Q: What does ML-DD-RSH-CAM give for interstitial O in Gd2O3 (space group C2/m) (remark: further charges may be stable)?
A: The (+1/0) charge transition level above the VBM is 1.24 eV.

Task: estimate the ML-r²SCAN with HSE06 band edges result for an oxygen interstitial in triclinic Ba3Ge4O6 (space group P-1) (remark: further charges may be stable).
Answer: (+1/0) charge transition level above the VBM 0.08 eV

Q: What does ML-r²SCAN with HSE06 band edges give for a lead-for-bismuth substitution in tetragonal BiAlNi2Ti2 (space group I-42d) (remark: further charges may be stable)?
A: The (+1/0) charge transition level above the VBM is 0.09 eV.

Task: estimate the ML-DD-RSH-CAM result for calcium on the thulium site in monoclinic Tm2CaGe3O10 (space group P2_1/m) (remark: further charges may be stable; 4f levels left out).
Answer: (+1/0) charge transition level above the VBM 1.42 eV

Q: What does ML-HSE give for a titanium interstitial in orthorhombic SnTi2Mn3O12 (space group Cmm2) (remark: further charges may be stable)?
A: The (+1/0) charge transition level above the VBM is 2.25 eV.

Q: What does ML-r²SCAN+rVV10 with HSE06 band edges give for a bromine vacancy defect in tetragonal CuBr (space group I4_1/amd) (remark: further charges may be stable)?
A: The (+1/0) charge transition level above the VBM is 0.84 eV.

Task: estimate the ML-r²SCAN with HSE06 band edges result for an yttrium vacancy defect in monoclinic Ni2Sc4Hf2Y7N15 (space group P2_1/m) (remark: further charges may be stable).
Answer: (+1/0) charge transition level above the VBM 0.39 eV

Task: estimate the ML-r²SCAN+rVV10 with HSE06 band edges result for Sb on Te's site in InGeTe3 (space group P-31m) (remark: further charges may be stable).
Answer: (+1/0) charge transition level above the VBM 0.23 eV

Q: What does ML-DD-RSH-CAM give for an antimony-for-germanium substitution in triclinic Fe4Y3HoGe8O28 (space group P1) (remark: further charges may be stable; 4f levels left out)?
A: The (+1/0) charge transition level above the VBM is 4.59 eV.

Task: estimate the ML-r²SCAN with HSE06 band edges result for Na on Ba's site in BaMoO4 (space group I41/a) (remark: further charges may be stable).
Answer: (+1/0) charge transition level above the VBM 0.85 eV

Task: estimate the ML-HSE result for a bromine-for-sulfur substitution in orthorhombic ZrBaS3 (space group Pnma) (remark: further charges may be stable).
Answer: (+1/0) charge transition level above the VBM 1.79 eV

Task: estimate the ML-DD-RSH-CAM result for a phosphorus-for-sulfur substitution in trigonal HfS2 (space group P-3m1) (remark: further charges may be stable).
Answer: (+1/0) charge transition level above the VBM 0.62 eV

Task: estimate the ML-r²SCAN with HSE06 band edges result for interstitial P in GaPO4 (space group I41md) (remark: further charges may be stable).
Answer: (+1/0) charge transition level above the VBM 4.14 eV

Task: estimate the ML-HSE result for a zinc-for-copper substitution in orthorhombic VMgCuO4 (space group Cmcm) (remark: further charges may be stable).
Answer: (+1/0) charge transition level above the VBM 1.34 eV

Task: estimate the ML-DD-RSH-CAM result for Se on P's site in Sr3P14 (space group P21/c) (remark: further charges may be stable).
Answer: (+1/0) charge transition level above the VBM 1.77 eV

Q: What does ML-HSE give for S on As's site in Ba3As14 (space group P21/c) (remark: further charges may be stable)?
A: The (+1/0) charge transition level above the VBM is 1.08 eV.